Machine-learning estimates, not calculations

α-quartz SiO2, one Sb atom in place of a host Si atom as a nearest neighbour of Al occupying one Si site by ML-HSE06 → neutral binding energy 4.63 eV
tetragonal SrTiO3 (I4/mcm), Be_Sr-V_Ti complex by estimated HSE06 → neutral-state association energy 0.33 eV
SiGe, ordered as zinc blende (the real alloy is random), complex of an interstitial F atom and S at a site normally held by Si at nearest-neighbour separation by ML-HSE06 → binding energy of the pair in charge state 0 0.63 eV
m-HfO2, first-neighbour pair formed by one Sr atom in place of a host Hf atom and Ba at a site normally held by Hf by estimated HSE06 → binding energy with pair and constituents neutral 1.71 eV
zinc-blende GaAs, As_Ga-Fe_i pair by estimated HSE06 → binding energy (positive if they attract) (As_Ga(+1) + Fe_i(0) → As_Ga–Fe_i(+1)) 0.38 eV
rhombohedral LaAlO3, nearest-neighbor pair of Ta at a La site and substitutional C on the Al sublattice by estimated HSE06 → binding energy associated with C_Al(-1) + Ta_La(0) → C_Al–Ta_La(-1) 1.29 eV
cuprite Cu2O, Sr_Cu-V_O pair by ML-HSE06 → binding energy evaluated at mid-gap 0.3 eV
cubic Y2O3, one Sn atom in place of a host Y atom next to a single Cu interstitial by estimated HSE06 → binding energy (positive if they attract) (Sn_Y(-1) + Cu_i(+1) → Sn_Y–Cu_i(0)) 0.91 eV
wurtzite GaN, complex of Cl substituting for N and interstitial N by estimated HSE06 → binding energy (positive if they attract) (Cl_N(+2) + N_i(-1) → Cl_N–N_i(+1)) 1.62 eV
bixbyite In2O3, K on In's site next to a vacancy of In by ML-predicted HSE06 → binding energy (positive if they attract) (K_In(-2) + v_In(0) → K_In–v_In(-2)) 1.25 eV
α-Al2O3, complex of a Cl_O substitution and substitutional nickel on the aluminum sublattice by estimated HSE06 → binding energy (positive if they attract) (Cl_O(+1) + Ni_Al(0) → Cl_O–Ni_Al(+1)) 0.76 eV
diamond-cubic Ge (Fd-3m), tellurium on the germanium site beside tellurium at a germanium site by ML-predicted HSE06 → energy gain upon Te_Ge(+2) + Te_Ge(+2) + 2 e⁻ → Te_Ge–Te_Ge(+2) -0.13 eV